Within ML-r2SCAN+U, Ag$_{2}$Cu$_{3}$F$_{8}$ (No. 12) (for T = 300 K) is found to have an isotopically pure lattice thermal conductivity of 1.07 W/(m K).
Within ML-r²SCAN, O$_{12}$Ra$_{4}$SeSr$_{2}$Te (No. 225) is found to have a mean lattice thermal conductivity with one isotope of each element at 300 K by the Boltzmann equation in r2SCAN of 1.65 W/(m K).
I$_{2}$O$_{6}$Pb (No. 60) (for T = 300 K) was studied in ML-r²SCAN, where its isotopically pure lattice thermal conductivity equals 1.20 W/(m K).
Within ML-r²SCAN, YScO3 (Pnma) (at 300 K) is found to have an isotopically pure lattice thermal conductivity of 3.9 W/(m K).
F$_{14}$Fe$_{3}$Na$_{5}$ (No. 14) (for T = 300 K) was studied in ML-r2SCAN+U, where its isotopically pure lattice thermal conductivity equals 1.01 W/(m K).
Within ML-r2SCAN+U, FeO$_{4}$V (No. 63) (for T = 300 K) is found to have an isotopically pure lattice thermal conductivity of 10.1 W/(m K).
Within ML-r²SCAN, Ag$_{2}$AuKS$_{2}$ (No. 164) is found to have a mean lattice thermal conductivity with one isotope of each element at 300 K by the Boltzmann equation in r2SCAN of 0.95 W/(m K).
Within ML-r2SCAN+rVV10, BaGd$_{2}$H$_{12}$Li$_{2}$Sr (No. 25) is found to have a mean lattice thermal conductivity with one isotope of each element at 300 K by the Boltzmann equation in r2SCAN of 5.1 W/(m K).